Q: What does ML-HSE06 give for V_{O}^0 in triclinic C9H9BrN2O4 [P-1, #2] (O-rich growth conditions)?
A: The defect formation energy is 1.38 eV.

Task: estimate the ML-r2SCAN result for a neutral Tm vacancy in HfTmGe [I4/mmm] (Tm-rich).
Answer: defect formation energy 2.52 eV

Q: What does ML-r2SCAN give for V_{S}^0 in monoclinic Pd7S2 [P2_1/c, #14] (S-rich growth conditions)?
A: The defect formation energy is 2.06 eV.

Task: estimate the ML-r2SCAN result for V_{Co}^0 in orthorhombic Ir5Co2Mn [Amm2, #38] (Co-rich growth conditions).
Answer: defect formation energy 1.72 eV

Q: What does ML-r2SCAN give for a neutral Cu vacancy in Pd3Cu [Pm-3m] (Cu-rich)?
A: The defect formation energy is 1.42 eV.

Task: estimate the ML-r²SCAN+rVV10 result for V_{Pb}^0 in monoclinic Pb2S [C2/m, #12] (Pb-rich growth conditions).
Answer: defect formation energy 0.65 eV

Q: What does ML-r²SCAN+rVV10 give for V_{Te}^0 in tetragonal ZrAu2Te3 [P4/nmm, #129] (Te-rich growth conditions)?
A: The defect formation energy is 1.66 eV.

Task: estimate the ML-r2SCAN result for V_{Mg}^0 in cubic Pb6Ru7Mg4 [Im-3m, #229] (Mg-rich growth conditions).
Answer: defect formation energy 1.71 eV

Task: estimate the ML-r2SCAN result for a neutral V vacancy in V6Pt5Zn [Cmmm] (V-rich).
Answer: defect formation energy 2.21 eV

Q: What does ML-r²SCAN+rVV10 give for a neutral Cu vacancy in LaCu2O3 [C2/m] (Cu-rich)?
A: The defect formation energy is 0.46 eV.

Q: What does ML-HSE06 give for V_{O}^0 in monoclinic TaAlSr2O6 [P2_1/c, #14] (O-rich growth conditions)?
A: The defect formation energy is 6.88 eV.

Q: What does ML-r2SCAN give for V_{S}^0 in cubic Mo4GaS8 (S-rich growth conditions)?
A: The defect formation energy is 3.36 eV.

Task: estimate the ML-r2SCAN result for a neutral Ir vacancy in Mg2RhIrO6 [R3] (Ir-rich).
Answer: defect formation energy 3.94 eV

Q: What does ML-r2SCAN give for V_{N}^0 in tetragonal Ga2La6NF [P4/mmm, #123] (N-rich growth conditions)?
A: The defect formation energy is 3.80 eV.

Q: What does ML-r2SCAN give for V_{Sc}^0 in orthorhombic Rh2Co22Ta3Sc27 [Pmm2, #25] (Sc-rich growth conditions)?
A: The defect formation energy is 1.58 eV.

Task: estimate the ML-r2SCAN result for a neutral Hf vacancy in Hf4ZnGa11 [P4mm] (Hf-rich).
Answer: defect formation energy 1.84 eV

Q: What does ML-r²SCAN+U give for V_{O}^0 in orthorhombic Mn2SmO5 [Pbam, #55] (O-rich growth conditions)?
A: The defect formation energy is 3.66 eV.

Q: What does ML-r2SCAN give for V_{Al}^0 in rhombohedral AlMg3Sc4 [R-3m, #166] (Al-rich growth conditions)?
A: The defect formation energy is 2.63 eV.

Task: estimate the ML-r²SCAN+rVV10 result for V_{In}^0 in orthorhombic ordered Ga0.2In0.8Sb [Imm2, #44] (In-rich growth conditions).
Answer: defect formation energy 2.39 eV

Task: estimate the ML-r2SCAN result for V_{O}^0 in orthorhombic Pd3SrRa2O6 [Fmmm, #69] (O-rich growth conditions).
Answer: defect formation energy 3.11 eV

Task: estimate the ML-r2SCAN result for V_{Fe}^0 in tetragonal Fe2SrGe2 [I4/mmm, #139] (Fe-rich growth conditions).
Answer: defect formation energy 0.80 eV

Q: What does ML-r2SCAN give for V_{Zr}^0 in tetragonal Ti4Sc2Zr2Sr3N12 [I4mm, #107] (Zr-rich growth conditions)?
A: The defect formation energy is 9.35 eV.

Task: estimate the ML-r2SCAN result for V_{Zr}^0 in tetragonal Zr8C3N4 [I4/mmm, #139] (Zr-rich growth conditions).
Answer: defect formation energy 3.65 eV

Task: estimate the ML-r2SCAN result for a neutral Y vacancy in Y6Zn23P [Fm-3m] (Y-rich).
Answer: defect formation energy 3.25 eV

Q: What does ML-r2SCAN give for a neutral Mo vacancy in Y2MoO7 [P21212] (Mo-rich)?
A: The defect formation energy is 11.93 eV.

Task: estimate the ML-r²SCAN+U result for a neutral O vacancy in V5SiO12 [P2/c] (O-rich).
Answer: defect formation energy 3.23 eV

Task: estimate the ML-r²SCAN+rVV10 result for V_{Se}^0 in monoclinic Pr3SbSe3 [C2, #5] (Se-rich growth conditions).
Answer: defect formation energy 4.30 eV

Task: estimate the ML-r2SCAN result for a neutral Cr vacancy in LiCr2N3 [Imm2] (Cr-rich).
Answer: defect formation energy 4.52 eV

Q: What does ML-r²SCAN+rVV10 give for a neutral Te vacancy in LiBiTe2 [R-3m] (Te-rich)?
A: The defect formation energy is 1.95 eV.

Q: What does ML-r2SCAN give for V_{Al}^0 in cubic Al3Na3Sb4 [I-43d, #220] (Al-rich growth conditions)?
A: The defect formation energy is 1.72 eV.

Q: What does ML-r2SCAN give for a neutral Ca vacancy in CaRhIn2 [Cmcm] (Ca-rich)?
A: The defect formation energy is 2.60 eV.

Task: estimate the ML-r2SCAN result for V_{Y}^0 in orthorhombic Mn2YBC [Pna2_1, #33] (Y-rich growth conditions).
Answer: defect formation energy 4.39 eV